Machine-learning estimates, not calculations

Within ML-r²SCAN, vacancy-mediated Lu diffusion on the Ga sublattice in GaAs (q=-3) is found to have a migration barrier of 2.22 eV.
Within ML-HSE06, the (Mg_Ga + Mo_Ga) complex in beta-Ga2O3 (space group No. 12) (remark: shallow levels aren't counted) is found to have a (0/+1) donor level above the valence band of 2.45 eV.
Within surrogate HSE06, the (Be_Zr + v_Zr) complex in monoclinic ZrO2 (remark: shallow levels aren't counted) is found to have a (-1/0) acceptor level above the valence band of 1.6 eV.
The (B_La + Nb_La) complex in hexagonal La2O3 (space group No. 164) was studied in surrogate HSE06 (remark: shallow levels aren't counted), where its (-4/-3) transition level above the valence band equals 5.19 eV.
Within ML-predicted HSE06, W on Al's site next to interstitial Li in α-Al2O3 (space group R-3c) (remark: shallow levels aren't counted) is found to have a (-1/0) acceptor level above the valence band of 6.7 eV.
Within surrogate HSE06, Nb on Hf's site next to interstitial Hf in monoclinic HfO2 (space group P21/c) (remark: shallow levels aren't counted) is found to have a (+4/+5) transition level above the valence band of 2.76 eV.
The (Sb_C + v_Si) complex in 4H-SiC (space group No. 186) was studied in ML-predicted HSE06, where its complex binding energy (Sb_C (q = +1) + v_Si (q = -1) → (Sb_C–v_Si) (q = 0), energy released on pairing) equals 4.13 eV.
Within surrogate HSE06, the (Al_O + La_i) complex in rhombohedral perovskite LaAlO3 is found to have a complex binding energy (Fermi level in the middle of the gap, energy released on pairing) of -0.55 eV.
Within estimated HSE06, the (Cl_i + Cu_i) complex in Si is found to have a complex binding energy (Cl_i (q = +1) + Cu_i (q = 0) → (Cl_i–Cu_i) (q = +1), energy released on pairing) of 0.51 eV.
Within ML-predicted HSE06, the (Li_i + Li_i) complex in Ge (remark: shallow levels aren't counted) is found to have a (0/+2) transition level above the valence band of 0.63 eV.
Within ML-predicted HSE06, the (Si_Ga + Fe_i) complex in GaN is found to have a complex binding energy (Si_Ga (q = +1) + Fe_i (q = +2) → (Si_Ga–Fe_i) (q = +3), energy released on pairing) of -1 eV.
Within estimated HSE06, Cl on N's site next to Y on B's site in h-BN (space group P63/mmc) (remark: shallow levels aren't counted) is found to have a (+1/+2) double donor level above the valence band of 2.69 eV.
The (C_O + Te_O) complex in rutile (TiO2) was studied in ML-predicted HSE06 (remark: shallow levels aren't counted), where its (+6/+8) transition level above the valence band equals 1.08 eV.
Within surrogate HSE06, the (Lu_Ga + Co_i) complex in GaP is found to have a complex binding energy (neutral defects, energy released on pairing) of 0.21 eV.
Within ML-HSE06, the (O_C + Na_i) complex in diamond (C) is found to have a complex binding energy (O_C (q = 0) + Na_i (q = +1) → (O_C–Na_i) (q = +1), energy released on pairing) of 1.48 eV.
Within estimated HSE06, the (Hf_Cd + v_Cd) complex in CdTe is found to have a complex binding energy (neutral defects, energy released on pairing) of 3.1 eV.